Approximate values: calculated results with some random noise added.

For reference, the approximate HSE binding energy of the complex (neutral defects, isolated defects minus complex) for nickel at an interstitial site next to a substitutional selenium impurity in Si-I is -0.45 eV.
What does approximate HSE give for the binding energy of the complex (neutral defects, isolated defects minus complex) of a zinc-on-gallium antisite defect next to indium-site tin in InGaZnO$_4$ (P2/m, no. 10, an ordered alloy)? 2.70 eV.
We consider Sn on Ga's site next to W on In's site in InGaZnO4 (P2/m, an ordered alloy) (remark: Sn_Ga–W_In(+2) can rearrange into a lower defect), for which the approximate HSE binding energy of the complex (neutral defects, isolated defects minus complex) is about -0.80 eV.
Method: approximate HSE; property: binding energy of the complex (neutral defects, isolated defects minus complex); structure: a hafnium vacancy next to hafnium-site tin in baddeleyite-type HfO$_2$ (remark: the host may rearrange around Sn_Hf–v_Hf(0); Sn_Hf–v_Hf can rearrange into a lower defect; the host may rearrange around v_Hf(0)); value: about -0.51 eV.
Using approximate HSE, we find that the binding energy of the complex (neutral defects, isolated defects minus complex) for a sulfur vacancy next to molybdenum-site tantalum in molybdenite (MoS$_2$) (P6$_3$/mmc, no. 194) is 0.10 eV.
At the approximate HSE level, the binding energy of the complex (neutral defects, isolated defects minus complex) for a substitutional carbon impurity next to a substitutional boron impurity in alpha-Ge is about -0.60 eV.
Going by approximate HSE, the binding energy of the complex (neutral defects, isolated defects minus complex) for hydrogen at an interstitial site next to an oxygen vacancy in ordered Hf$_{0.5}$Zr$_{0.5}$O$_2$ (Pc, no. 7, an ordered alloy) (remark: the atom fills the vacancy) should be 2.67 eV.
Modelling a vacancy of O next to a vacancy of O in Si2N2O (Cmc21) with approximate HSE, one finds that the binding energy of the complex (neutral defects, isolated defects minus complex) is about 0.2 eV.
System: Al on Ga's site next to In on Ga's site in beta-Ga2O3 (C2/m); functional: approximate HSE; binding energy of the complex (neutral defects, isolated defects minus complex): 0.50 eV.
For Ga on Sb's site next to interstitial H in zinc-blende GaSb (F-43m) (remark: Ga_Sb(0) may not be converged), we find the approximate HSE binding energy of the complex (neutral defects, isolated defects minus complex) to be 1.7 eV.
Here the binding energy of the complex (neutral defects, isolated defects minus complex) for nitrogen-site carbon next to silicon-site boron in sinoite (Si$_2$N$_2$O) (remark: B_Si–C_N can rearrange into a lower defect) is given by approximate HSE as 0.3 eV.
